Compound	Symmetry	Theory	Remark	Result
Lu3PdB	Pnma, No. 62	ML-DFT (r2SCAN)	-	plasma frequency 2.04 eV
Mg4Zn4TeS7	P-4m2, No. 115	ML-DFT (r2SCAN)	without LO-TO splitting	top optical phonon 373 cm-1